These calculated values have been blurred a little, so none is exact.

System: a chromium (110) coating on tantalum nitride (11−20) (ε-TaN type); functional: approximate r2SCAN+rVV10; work of separation W_sep: about 3.40 J/m2.
The approximate r2SCAN+rVV10 functional places the work of separation W_sep for Ir(111) on ReB2(10−10) (rhenium diboride structure) at about 5.17 J/m2.
Using approximate r2SCAN+rVV10, we find that the work of separation W_sep for the cubic zinc selenide (110)/trigonal calcium magnesium nitride (10-11) interface is 0.96 J/m2.
This section concerns a tin (100) coating on scheelite-type hafnium germanate (001) (remark: this method failed a lab check: a work of adhesion's change between two substrates), whose work of separation W_sep in approximate r2SCAN+rVV10 is 0.00 J/m2.
Estimated work of separation W_sep for a zinc (0001) coating on CrB-type niobium monoboride (010) (approximate r2SCAN+rVV10): 2.22 J/m2.
The approximate r2SCAN+rVV10 number for the work of separation W_sep of the hexagonal CaIn2P2 (0001)/trigonal SrMg2Bi2 (0001) interface is 0.89 J/m2.
When a silver (001) coating on Sc-terminated aluminium diboride-type scandium diboride (11−21) is treated with approximate r2SCAN+rVV10, the work of separation W_sep is 1.7 J/m2.
The work of separation W_sep for a tungsten (110) coating on hafnium oxide (100) (polar orthorhombic hafnia type) (remark: this method failed a lab check: a work of adhesion's change between two substrates), according to approximate r2SCAN+rVV10, is 1.73 J/m2.
Here the work of separation W_sep for a thallium (0001) coating on carbon (110) (diamond type) (remark: this method failed its lab check) is given by approximate r2SCAN+rVV10 as about 1.2 J/m2.
The table lists the approximate r2SCAN+rVV10 work of separation W_sep for the monoclinic Bi2Se3O10 (100)/NaCl-type holmium nitride (100) interface as 1.14 J/m2.
With approximate r2SCAN+rVV10, the work of separation W_sep for Pnma GdGaO3(001) on P-3m1 CaMg2Bi2(10-11) is about 0.54 J/m2.
For the orthorhombic platinum digermanide (010)/tetragonal BST50 (110) [perovskite (100)] interface (remark: this method failed a lab check: work of separation), the work of separation W_sep expected from approximate r2SCAN+rVV10 is 0.73 J/m2.
Density functional theory with approximate r2SCAN+rVV10 puts the work of separation W_sep for the tetragonal SrTiN2 (001)/cubic SiGe (110) interface at 0.02 J/m2.
